Learned estimates of DFT results for materials that may not exist:

Q: What does ML-DFT (r2SCAN) give for Ir3Co on amorphous ZrO2 (remark: a learned potential made the glass; this method failed a lab check)?
A: The effective work function is 4.79 eV.